# Values estimated by a neural network for known or invented materials (not calculations)

Calculations on SnThCs2Te4 in P2/m with ML-r²SCAN+rVV10 yield a CBM effective mass of 0.69 m_e.
With ML-r²SCAN+rVV10, we obtain for ScY3LiRb4KS13 in Cm a CBM effective mass of 0.75 m_e.
With ML-r²SCAN+rVV10, we obtain for Cu5Hf5Cs5O2F30 in P-1 a CBM effective mass of 17.4 m_e.
With ML-r2SCAN, we obtain for Sn2Ca5P6 in Pbam a CBM effective mass of 0.28 m_e.